{"compound": "Cd1 K2 O6 S2", "space_group": "R-3m", "method": "ML-DFT (r2SCAN)", "highest long-wavelength LO phonon frequency ω_LO [cm⁻¹]": 1052}
{"compound": "C1 N1 Sc2", "space_group": "R-3m", "system": "(10-11) surface", "method": "ML-DFT (r2SCAN)", "isotropic part of the surface stress tensor (positive for tension) [N/m]": -0.3}
{"compound": "Al1 Au12 In3", "space_group": "P4/mmm", "method": "ML-DFT (r2SCAN)", "electronic density of states at the Fermi level N(E_F) [per eV per atom]": 0.31}
{"compound": "F6 Mn1 Pd1 Sr1", "space_group": "P-42m", "method": "ML-r2SCAN+U and HSE06", "highest infrared-active longitudinal optical mode frequency [cm⁻¹]": 515}